Machine-learning estimates, not calculations

Pm-3m TbMg(100) on P63/mmc Ta2GaC(0001)
functional: surrogate r2SCAN+rVV10
W_sep: 3.31 J/m2

cubic MgAl2O4 (111) with an orthorhombic Pd2B (101) overlayer
functional: surrogate r2SCAN+rVV10
remark: this method failed a lab check: work of separation
W_sep: 2.17 J/m2

Pm-3n V3Si(100) on Pm-3m K3OI(100)
functional: surrogate r2SCAN+rVV10
remark: this method failed a lab check: work of separation
W_sep: 1.98 J/m2

orthorhombic CuTe (001) with a cubic HoHg (110) overlayer
functional: surrogate r2SCAN+rVV10
W_sep: 1.41 J/m2

tetragonal Cu2ZnGeSe4 (101) with an orthorhombic IrSi (010) overlayer
functional: surrogate r2SCAN+rVV10
remark: this method failed a lab check: work of separation
W_sep: 1.88 J/m2

tetragonal InGaP2 (100) [zincblende (110)] with a cubic NaCl (100) overlayer
functional: surrogate r2SCAN+rVV10
W_sep: 0.36 J/m2

film of RuAl (110) on TaN-terminated ε-Fe2N-structured Ta2N (−12−11)
functional: surrogate r2SCAN+rVV10
remark: this method has passed no lab check, and failed one on pairs that react
W_sep: 4.39 J/m2

cubic AlSb (110) with a monoclinic ZrSe3 (001) overlayer
functional: surrogate r2SCAN+rVV10
W_sep: 0.26 J/m2